Surrogate-model predictions

formula & theory & remark & work of separation W_sep [J m⁻²] \\
\hline
CoSi(110) (P2₁3) grown on TaO₂(100) (P4₂/mnm) & surrogate r²SCAN+rVV10 & - & 1.2 \\
Ga(010) deposited on TiO2-terminated cubic perovskite-type SrTiO₃(001) & surrogate r²SCAN+rVV10 & this method failed a lab check: a work of adhesion's change between two substrates & 0.8 \\